Properties predicted by machine learning

When the Sn vacancy in Sr₄Zr₃SnO₁₂ in P1̄ (Δμ at the growth limit of lowest defect ΔH_f) is calculated with ML-r²SCAN with HSE06 band edges (remark: further charges may be stable), the formation energy with the Fermi level at midgap is 2.27 eV.

When Ag₂AsSbSe₄ in P2₁/c is calculated with ML-r²SCAN, the high-frequency dielectric constant ε_∞ is 13.2.